# A fitted model's guesses for possibly hypothetical materials (not first-principles results)

Task: estimate the ML model of a dielectric-dependent hybrid + spin-orbit coupling result for CaHfO3/BiAlO3 on SrSn0.5Ti0.5O3(001) (remark: this method failed a lab check).
Answer: VBM of CaHfO3 relative to BiAlO3 -0.90 eV

Task: estimate the ML-r2SCAN+rVV10 with HSE06 band edges result for W(110) on Ga2O3(11−20) (corundum structure).
Answer: Schottky barrier to the conduction band 0.45 eV